{"compound": "Mo(110) on MgO(001) (rock salt structure)", "method": "ML-r2SCAN+rVV10", "remark": "this method failed a lab check", "interfacial work of separation [J m⁻²]": 0.93}
{"compound": "Ru(0001) on RuB2(110) (ruthenium diboride structure)", "method": "ML-r2SCAN+rVV10", "remark": "this method failed a lab check", "interfacial work of separation [J m⁻²]": 4.80}
{"compound": "B2O3 (01−11) covered by Au (111)", "method": "ML-r2SCAN+rVV10", "remark": "this method failed a lab check", "interfacial work of separation [J m⁻²]": 0.32}
{"compound": "TiN(001) on Al2SiO5(001) (andalusite structure)", "method": "ML-r2SCAN+rVV10", "remark": "this method failed a lab check", "interfacial work of separation [J m⁻²]": 1.13}
{"compound": "Si-terminated La2SiO5 (010) covered by CuZn (110)", "method": "ML-r2SCAN+rVV10", "remark": "this method failed a lab check", "interfacial work of separation [J m⁻²]": 0.76}
{"compound": "K-terminated KMgF3 (001) covered by Ru (0001)", "method": "ML-r2SCAN+rVV10", "remark": "this method failed a lab check", "interfacial work of separation [J m⁻²]": 0.33}
{"compound": "C49-type TiSi2 (111) covered by Ba (110)", "method": "ML-r2SCAN+rVV10", "remark": "this method failed a lab check", "interfacial work of separation [J m⁻²]": 1.77}
{"compound": "MoB2 (10−14) covered by TiAl (101)", "method": "ML-r2SCAN+rVV10", "remark": "this method failed a lab check", "interfacial work of separation [J m⁻²]": 3.93}
{"compound": "Al-terminated Ta2AlC (0001) covered by Li (110)", "method": "ML-r2SCAN+rVV10", "remark": "this method failed a lab check", "interfacial work of separation [J m⁻²]": 2.05}
{"compound": "Ti5Si3 (10−10) covered by Al (111)", "method": "ML-r2SCAN+rVV10", "remark": "this method failed a lab check", "interfacial work of separation [J m⁻²]": 2.74}
{"compound": "CaF2 (111) covered by Pt (111)", "method": "ML-r2SCAN+rVV10", "remark": "this method failed a lab check", "interfacial work of separation [J m⁻²]": 0.50}
{"compound": "Zr-terminated Zr2SnC (0001) covered by Cu3Au (111)", "method": "ML-r2SCAN+rVV10", "remark": "this method failed a lab check", "interfacial work of separation [J m⁻²]": 3.88}
{"compound": "Ti-terminated Ti5Si3 (0001) covered by Zr (0001)", "method": "ML-r2SCAN+rVV10", "remark": "this method failed a lab check", "interfacial work of separation [J m⁻²]": 3.43}
{"compound": "GaPO4 (01−12) covered by Ru (0001)", "method": "ML-r2SCAN+rVV10", "remark": "this method failed a lab check", "interfacial work of separation [J m⁻²]": 1.44}
{"compound": "Sn-terminated Zr2SnC (0001) covered by Au (001)", "method": "ML-r2SCAN+rVV10", "remark": "this method failed a lab check", "interfacial work of separation [J m⁻²]": 2.51}
{"compound": "K(110) on Al-ended Ti2AlC(0001) (211 MAX structure)", "method": "ML-r2SCAN+rVV10", "remark": "this method failed a lab check", "interfacial work of separation [J m⁻²]": 0.79}
{"compound": "YAlO3 (100) covered by K (110)", "method": "ML-r2SCAN+rVV10", "remark": "this method failed a lab check", "interfacial work of separation [J m⁻²]": 0.55}
{"compound": "ZrN (110) covered by Cd (0001)", "method": "ML-r2SCAN+rVV10", "remark": "this method failed a lab check", "interfacial work of separation [J m⁻²]": 1.95}
{"compound": "ZrO2-terminated BaZrO3 (001) covered by Hf (0001)", "method": "ML-r2SCAN+rVV10", "remark": "this method failed a lab check", "interfacial work of separation [J m⁻²]": 1.87}
{"compound": "Mo-terminated Mo3Si (001) covered by CuAu (101)", "method": "ML-r2SCAN+rVV10", "remark": "this method failed a lab check", "interfacial work of separation [J m⁻²]": 3.11}
{"compound": "YTaO4 (010) covered by Ta (110)", "method": "ML-r2SCAN+rVV10", "remark": "this method failed a lab check", "interfacial work of separation [J m⁻²]": 1.72}
{"compound": "Ti-terminated Ti5Si3 (0001) covered by Os (0001)", "method": "ML-r2SCAN+rVV10", "remark": "this method failed a lab check", "interfacial work of separation [J m⁻²]": 4.56}
{"compound": "Ta2C (0001) covered by RuAl (110)", "method": "ML-r2SCAN+rVV10", "remark": "this method failed a lab check", "interfacial work of separation [J m⁻²]": 5.36}
{"compound": "Ir(111) on NiGe(011) (MnP structure)", "method": "ML-r2SCAN+rVV10", "remark": "this method failed a lab check", "interfacial work of separation [J m⁻²]": 3.14}